Neural-network predictions for real and hypothetical materials (not simulated directly):

crystal	functional	remark	result
In0.125Ga0.875As0.1875P0.8125/GaAs0.375P0.625 on Al0.5625Ga0.4375P(110)	ML-HSE06 + spin-orbit coupling	this method failed a lab check	conduction band offset ΔEc (positive if lower in In0.125Ga0.875As0.1875P0.8125) 0.1 eV
In0.625Ga0.375As0.5P0.5/In0.5Al0.5As0.5Sb0.5 on Ge(001)	ML-HSE06 + spin-orbit coupling	this method failed a lab check	conduction band offset ΔEc (positive if lower in In0.625Ga0.375As0.5P0.5) 0.3 eV